Estimated by a model fitted to DFT

{"compound": "corundum (Al2O3)", "system": "Li at an Al site next to a Ta_Al substitution", "method": "ML-estimated HSE06", "pair binding energy at total charge +2 [eV]": 0.7}
{"compound": "monoclinic HfO2", "system": "La on Hf's site next to interstitial K", "method": "ML-HSE06", "binding energy (positive if they attract) (La_Hf(+1) + K_i(+1) → La_Hf–K_i(+2)) [eV]": 0.11}
{"compound": "ZnS", "space_group": "F-43m", "system": "0 state of diffusing Si interstitials, zinc-blende", "method": "surrogate r2SCAN", "hopping barrier for long-range diffusion [eV]": 0.78}
{"compound": "hexagonal La2O3", "space_group": "P-3m1", "system": "Fe at a La site next to Nb in place of one La atom", "method": "surrogate HSE06", "energy lowering upon pairing, Fe_La(-2) + Nb_La(0) → Fe_La–Nb_La(-2) [eV]": 0.49}
{"compound": "wurtzite AlN", "system": "Cl on the N site next to substitutional Mn on the Al sublattice", "method": "surrogate HSE06", "pair binding energy (Cl_N(+2) + Mn_Al(+1) → Cl_N–Mn_Al(+3)) [eV]": -0.73}
{"compound": "β-Ga2O3", "system": "W on Ga's site next to interstitial Na", "method": "surrogate HSE06", "remark": "shallow levels aren't counted", "charge transition level (+4/+3) below the conduction band minimum [eV]": 2.77}
{"compound": "ZrSiO4", "space_group": "I41/amd", "system": "interstitial Ag diffusion, zircon-type, charge 0", "method": "surrogate HSE06", "diffusion barrier [eV]": 0.07}
{"compound": "rutile TiO2", "system": "H interstitial as a nearest neighbour of the Mo_Ti substitutional defect", "method": "surrogate HSE06", "binding energy (positive if they attract) (Mo_Ti(0) + H_i(+1) → Mo_Ti–H_i(+1)) [eV]": 0.05}
{"compound": "zinc-blende AlAs", "system": "nearest-neighbor pair of zinc on the aluminum site and substitutional hafnium on the aluminum sublattice", "method": "ML-HSE06", "binding energy (attraction positive) for Hf_Al(+1) + Zn_Al(-1) → Hf_Al–Zn_Al(0) [eV]": 0.39}
{"compound": "zinc-blende GaAs", "system": "complex of a P atom occupying a Ga site and an As vacancy", "method": "ML-HSE06", "remark": "shallow levels aren't counted", "transition level above valence band (+2/+1) [eV]": 0.15}
{"compound": "4H-SiC", "system": "interstitial Co in the first coordination shell of In substituting for C", "method": "ML-HSE06", "binding energy (positive if they attract) (between neutral defects) [eV]": 2.04}
{"compound": "ZrO2", "space_group": "P21/c", "system": "interstitial W atoms carrying total charge +3, monoclinic", "method": "surrogate r2SCAN", "migration barrier [eV]": 2.73}
{"compound": "zinc-blende InP", "space_group": "F-43m", "system": "nearest-neighbor pair of a Be_i interstitial and Zn in place of one In atom", "method": "ML-HSE06", "binding energy evaluated at the conduction band's bottom [eV]": 1.03}
{"compound": "zinc-blende GaP", "system": "-1 state of Au in interstitial configuration", "method": "ML-r2SCAN", "migration enthalpy [eV]": 0.69}
{"compound": "diamond cubic Si", "system": "N_i interstitial paired with a Ni_i interstitial", "method": "ML-HSE06", "remark": "shallow levels aren't counted", "position of the 0/-1 level above the VBM [eV]": 0.76}
{"compound": "hexagonal BN", "system": "nearest-neighbor pair of O in place of one N atom and Ba at a B site", "method": "ML-predicted HSE06", "binding energy for all-neutral constituents [eV]": 6.23}
{"compound": "wurtzite GaN", "space_group": "P63mc", "system": "Sb-on-Ga substitution and interstitial Li side by side", "method": "ML-predicted HSE06", "defect-pair binding energy for Sb_Ga(+2) + Li_i(+1) → Sb_Ga–Li_i(+3) [eV]": -0.96}
{"compound": "rock-salt MgO", "system": "Zn at a Mg site beside Ge on the Mg site", "method": "ML-estimated HSE06", "binding energy (positive if they attract) (between neutral defects) [eV]": 0.25}
{"compound": "zincite (ZnO)", "system": "nearest-neighbor pair of a K atom occupying a Zn site and Ag on the Zn site", "method": "ML-estimated HSE06", "neutral binding energy [eV]": 0.96}
{"compound": "bulk 2H-MoS2", "system": "W_Mo-Zn_Mo pair", "method": "ML-estimated HSE06", "remark": "shallow levels aren't counted", "transition level above valence band (-1/-2) [eV]": 0.66}
{"compound": "fluorite CeO2", "system": "complex of substitutional gallium on the cerium sublattice and a manganese interstitial", "method": "surrogate HSE06", "pair binding energy at total charge 0 [eV]": 1.57}
{"compound": "quartz-type GeO2", "system": "interstitial Fe paired with a Na atom at an interstitial site", "method": "ML-HSE06", "remark": "shallow levels aren't counted", "location of ε(0/-1) above the valence band edge [eV]": 4.95}
{"compound": "Cu2O", "space_group": "Pn-3m", "system": "N at a site normally held by O paired with an interstitial Fe atom at nearest-neighbour distance", "method": "estimated HSE06", "pair binding energy (N_O(0) + Fe_i(+1) → N_O–Fe_i(+1)) [eV]": 1.47}
{"compound": "wurtzite BeO", "space_group": "P63mc", "system": "substitutional Cl on the O site next to Zn substituting for Be", "method": "ML-predicted HSE06", "binding energy (positive if they attract) (Cl_O(-1) + Zn_Be(0) → Cl_O–Zn_Be(-1)) [eV]": 2.72}
{"compound": "bulk 2H-WSe2", "system": "complex of Ti occupying one W site and Ti at a site normally held by W at nearest-neighbour separation", "method": "surrogate HSE06", "remark": "shallow levels aren't counted", "transition level above valence band (0/-1) [eV]": 0.1}
{"compound": "Si2N2O", "space_group": "Cmc21", "system": "nearest-neighbor pair of tellurium replacing a nitrogen atom and substitutional sodium on the silicon sublattice", "method": "ML-estimated HSE06", "binding energy at E_F = the valence band's top [eV]": 3.3}
{"compound": "zinc-blende BAs", "system": "fluorine replacing an arsenic atom next to an oxygen atom at an interstitial site", "method": "ML-predicted HSE06", "complex binding energy for total charge -1 [eV]": 1.51}
{"compound": "alpha-quartz SiO2", "space_group": "P3221", "system": "Ge_Si-O_Si complex", "method": "ML-estimated HSE06", "energy lowering upon pairing, Ge_Si(0) + O_Si(0) → Ge_Si–O_Si(0) [eV]": 0.31}
{"compound": "crystalline InGaZnO4, with Ga and Zn ordered in rows", "system": "Na on Ga's site next to interstitial F", "method": "ML-predicted HSE06", "remark": "shallow levels aren't counted", "transition level above valence band (-2/-3) [eV]": 1.96}
{"compound": "zinc-blende SiGe", "space_group": "F-43m", "system": "Ca on Ge's site next to Sb on Si's site, an ordered alloy", "method": "ML-HSE06", "pair binding energy (Ca_Ge(0) + Sb_Si(+1) → Ca_Ge–Sb_Si(+1)) [eV]": 0.63}
{"compound": "HfZrO4", "space_group": "Pc", "system": "C on Zr's site next to interstitial Cu, an ordered alloy", "method": "surrogate HSE06", "binding energy (Fermi level at the conduction band's bottom) [eV]": 2.16}
{"compound": "β-Si3N4", "system": "substitutional tin on the silicon sublattice beside boron substituting for silicon", "method": "surrogate HSE06", "fixed-charge binding energy (q = -1) [eV]": 0.23}